Machine-learned estimates follow: all values approximate what the named method would give, and none is a calculation or measurement. Some random noise has been added.

ML-estimated HSE06 hybrid DFT puts the E_b (energy cost of separating the pair) for neutral pair from neutral constituents for interstitial Cr next to interstitial Fe in diamond-cubic Ge (Fd-3m) at 1.9 eV.
The ML-estimated HSE06 hybrid DFT prediction for the pairing energy for neutral defects (positive means attraction) of the Ni-Ca pair (Ni<sub>Si</sub>–Ca<sub>Ge</sub>) in zinc-blende SiGe (ordered alloy) is about 1.69 eV.
Density functional theory with ML-estimated HSE06 hybrid DFT puts the interstitial binding energy (relative to the existing neutral cluster and a distant neutral interstitial, positive if bound) for an extra niobium atom between lattice sites attached to a monovacancy with three P substituted in its first shell in elemental silicon-I at 2.2 eV.
In ML-estimated HSE06 hybrid DFT, the trap binding energy (last interstitial only, all species neutral, positive if trapped) associated with one sulfur atom in an interstitial position bound to a monovacancy with four Al substituted in its first shell in diamond cubic Si (Fd-3m) is 6.3 eV.
The binding energy (positive if they attract) (between neutral defects) obtained with ML-estimated HSE06 hybrid DFT for a Fe–Ta defect pair (Fe_Si–Ta_Si) in Si is 2.6 eV.
We consider Mg on a lattice site adjacent to Y on a lattice site in diamond cubic Si (Fd3̄m), for which the ML-estimated HSE06 hybrid DFT binding energy (neutral pair from neutral constituents, positive means attraction) is about 2.20 eV.
For In on Ge's site next to interstitial Na in zinc-blende SiGe (F-43m, an ordered alloy), the pair binding energy (neutral pair from neutral constituents, > 0 is attractive) expected from ML-estimated HSE06 hybrid DFT is about 1.5 eV.
Next is the carbon interstitial adjacent to the nickel interstitial in Si-I, where ML-estimated HSE06 hybrid DFT puts the binding energy (positive if they attract) (between neutral defects) at about 1.17 eV.
The predicted pair binding energy for neutral defects (energy released on pairing) for the Ca_{Si}–Na_{i} center in diamond cubic silicon, using ML-estimated HSE06 hybrid DFT, is 1.71 eV.
For Fe on Ge's site next to interstitial Mo in diamond-cubic Ge (Fd-3m), ML-estimated HSE06 hybrid DFT gives the pairing energy for neutral pair from neutral constituents (positive = bound) as 2.31 eV.
Turning to α-Ge containing interstitial hydrogen attached to the vacancy-dopant cluster BV, the ML-estimated HSE06 hybrid DFT neutral-interstitial binding energy amounts to about 2.94 eV.
For the E_bind (neutral pair from neutral constituents, positive means attraction) for Cr on Si's site next to interstitial C in zinc-blende SiGe (F-43m, an ordered alloy), the ML-estimated HSE06 hybrid DFT value is 2.5 eV.
Q: What is the ML-estimated HSE06 hybrid DFT binding energy (positive if they attract) (between neutral defects) for Hf on Si's site next to Se on Si's site in diamond cubic Si (Fd-3m)? A: 1.4 eV.
This section concerns the Re–Fe complex (Re_Si–Fe_i) in diamond cubic Si, whose binding energy (positive if they attract) (between neutral defects) in ML-estimated HSE06 hybrid DFT is about 1.9 eV.
The ML-estimated HSE06 hybrid DFT number for the interstitial detachment energy (cost of moving the added interstitial far from the cluster, all species neutral) of a dopant-vacancy complex of composition Zn2V in diamond cubic silicon (Fd-3m, No. 227) after capturing titanium at an interstitial site is about 2.1 eV.
The ML-estimated HSE06 hybrid DFT data give the interstitial-to-cluster binding energy for an extra tantalum atom between lattice sites held at a complex of one vacancy and three C on adjoining lattice sites in Ge (remark: all defects neutral) as about 6.06 eV.
